Output of a DFT surrogate for materials that may not exist.

ML-r²SCANh run on NaTbP2S6 [P-1, no. 2] finished: static dielectric constant = 10.0
ML-r²SCAN and r²SCAN+rVV10 run on rubidium trisulfide (Rb2S3) [Cmc2_1, no. 36] finished: static dielectric constant = 6.14
ML-r²SCAN and r²SCAN+rVV10 run on Ba4Bi2O [I4mm] finished: static dielectric constant = 24.7
ML-hybrid DFT (HSE06) run on LiNbMoO6 [C2/m, no. 12] finished: static dielectric constant = 20.8
ML-r²SCAN and PBEsol+U run on C12H17ClN2OS [P-1] finished: static dielectric constant = 4.20
ML-DFT (r2SCAN) run on Hg(IO3)2 [Pmc21] finished: static dielectric constant = 13.2
ML-r²SCAN+U and HSE06 run on Sb2(HPO3)F2 [Pnma] finished: static dielectric constant = 10.6
ML-DFT (r2SCAN) run on Rb8Cu7NiO16 [Cmcm] finished: static dielectric constant = 6.8
ML-r²SCAN+U and HSE06 run on LaMn3V4O12 [Im-3, no. 204] finished: static dielectric constant = 33.0
ML-r²SCAN and r²SCAN+rVV10 run on mercury(II) cyanamide (HgCN2) [P2_1/c, no. 14] finished: static dielectric constant = 10.7
ML-DFT (r2SCAN) run on RbNa2TbNb2O8 [P-3m1, no. 164] finished: static dielectric constant = 9.2
ML-r²SCAN and r²SCAN+rVV10 run on C12H14N4O5 [P-1] finished: static dielectric constant = 4.36
ML-DFT (r2SCAN) run on La4Ir2O4S5 [P1, no. 1] finished: static dielectric constant = 21.0
ML-r²SCAN+rVV10 run on Na3Ta2B3Te6Se9 [P1, no. 1] finished: static dielectric constant = 10.3
ML-DFT (r2SCAN) run on BaCaAs2O7 [P-1, no. 2] finished: static dielectric constant = 10.1
ML-r²SCANh run on lanthanum phosphate (LaPO4) [I4_1/a, no. 88] finished: static dielectric constant = 12.8
ML-DFT (r2SCAN) run on Ba4GeN4 [P-1, no. 2] finished: static dielectric constant = 32.4
ML-DFT (r2SCAN) run on K2GeTe4 [Pnma] finished: static dielectric constant = 14.9
ML-r²SCANh run on Nd2TiO5 [P2_1/c, no. 14] finished: static dielectric constant = 14.0
ML-DFT (r2SCAN) run on Sr2GdMgP4Au2 [P1] finished: static dielectric constant = 22.3
ML-r²SCAN+rVV10 run on Te2Mo2RuSe4 [P3m1] finished: static dielectric constant = 15.4
ML-r²SCAN+U and HSE06 run on MnAlF5·2H2O [Imma, no. 74] finished: static dielectric constant = 6.13
ML-DFT (r2SCAN) run on Ca8Sb7PO20 [R3m, no. 160] finished: static dielectric constant = 11.9
ML-DFT (r2SCAN) run on BaBi2O6 [Fddd, no. 70] finished: static dielectric constant = 11.6